Properties predicted by machine learning for known or invented materials (not calculations).

Crystal & Functional & Remark & Mass density [g/cm3] \\
\hline
amorphous Al92Zr6Si2 oxide & ML-r2SCAN+rVV10 & a learned potential made the glass & 3.34 \\
a-PbGeO$_{x}$N$_{y}$ (Pb:Ge = 62:38, O:N = 80:20) & ML-r2SCAN+rVV10 & a learned potential made the glass & 6.94 \\
a-Ge$_{31}$S$_{15}$Te$_{54}$ & ML-r2SCAN+rVV10 & a learned potential made the glass & 4.93 \\
amorphous Hf70Sr25Si5 oxide & ML-r2SCAN+rVV10 & a learned potential made the glass & 7.73 \\
a-Ge$_{37}$In$_{14}$Se$_{49}$ & ML-r2SCAN+rVV10 & a learned potential made the glass & 5.13 \\
a-Si$_{0.49}$Ta$_{0.36}$Al$_{0.09}$La$_{0.06}$O$_{2.105}$ & ML-r2SCAN+rVV10 & a learned potential made the glass & 4.55 \\
amorphous La48Mg45Ba7 oxynitride with 13% N & ML-r2SCAN+rVV10 & a learned potential made the glass & 5.16 \\
a-SiBTiO$_{x}$N$_{y}$ (Si:B:Ti = 79:12:9, O:N = 81:19) & ML-r2SCAN+rVV10 & a learned potential made the glass & 2.46 \\
a-SiBBaAlO$_{x}$N$_{y}$ (Si:B:Ba:Al = 60:25:8:7, O:N = 79:21) & ML-r2SCAN+rVV10 & a learned potential made the glass & 2.67 \\
a-Ga$_{11}$Sb$_{46}$Si$_{15}$Te$_{28}$ & ML-r2SCAN+rVV10 & a learned potential made the glass & 5.45 \\
amorphous Y50Ga29O21 oxide & ML-r2SCAN+rVV10 & a learned potential made the glass & 5.13 \\
amorphous Nb44Te31Zr25 oxide & ML-r2SCAN+rVV10 & a learned potential made the glass & 4.95 \\
a-ZrHfO$_{x}$N$_{y}$ (Zr:Hf = 81:19, O:N = 76:24) & ML-r2SCAN+rVV10 & a learned potential made the glass & 6.39 \\
amorphous In66Te30Zn4 oxide & ML-r2SCAN+rVV10 & a learned potential made the glass & 6.39 \\
amorphous Sr43Y29Nb28 oxide & ML-r2SCAN+rVV10 & a learned potential made the glass & 4.76 \\
a-S$_{67}$Sb$_{14}$Si$_{14}$Te$_{5}$ & ML-r2SCAN+rVV10 & a learned potential made the glass & 2.89 \\